Predictions of a model fitted to DFT for materials that may not exist:

With ML-DFT (r2SCAN), we obtain for AgAsO3 in Pnma a bulk modulus of 106 GPa. Calculations on Y6Pd23 in Fm-3m with ML-DFT (r2SCAN) yield a bulk modulus of 142 GPa.